ML-r²SCAN+rVV10 predicts that Nb₃Al₂C(100) on Nb₅Ge₃(110) (remark: this method failed a lab check) has a work of separation per unit area of 4.44 J m-2.

ML-r²SCAN+rVV10 gives CaMg₂As₂(0001) on Cu(110), coincidence cell 4 (remark: this method failed a lab check) a work of separation per unit area of 1.81 J m-2.

ML-r²SCAN+rVV10 predicts that Li₂Te(111) on LaAsTe(001) (remark: this method failed a lab check) has a work of separation per unit area of 0.64 J m-2.

ML-r²SCAN+rVV10 gives Pnma YAlO3(100) on Fd-3m Si(110), fit 2 (remark: this method failed a lab check) a work of separation per unit area of 1.75 J m-2.

ML-r²SCAN+rVV10 gives Co₂FeAl(110) on Ge(111) (remark: this method failed a lab check) a work of separation per unit area of 2.72 J m-2.

ML-r²SCAN+rVV10 gives SnTe(110) on Ni₂Si(101) (remark: this method failed a lab check) a work of separation per unit area of 1.74 J m-2.

ML-r²SCAN+rVV10 predicts that CaO₂(001) on AgAlTe₂(110) (remark: this method failed a lab check) has a work of separation per unit area of 0.72 J m-2.

ML-r²SCAN+rVV10 predicts that CoAl(110) on HfSi(210) (remark: this method failed a lab check) has a work of separation per unit area of 3.38 J m-2.

ML-r²SCAN+rVV10 predicts that I4/mmm In(001) on R-3m CuAlO2(01-12) (remark: this method failed a lab check) has a work of separation per unit area of 0.59 J m-2.

ML-r²SCAN+rVV10 gives NaBr(100) on HfB₂(101̄1) (remark: this method failed a lab check) a work of separation per unit area of 0.52 J m-2.

ML-r²SCAN+rVV10 predicts that SrGa₄(112) on Mg₃NF₃(100) (remark: this method failed a lab check) has a work of separation per unit area of 0.70 J m-2.

ML-r²SCAN+rVV10 gives SnSe(010) (Cmcm) on Sc₅Ge₃(101̄0) (remark: this method failed a lab check) a work of separation per unit area of 1.98 J m-2.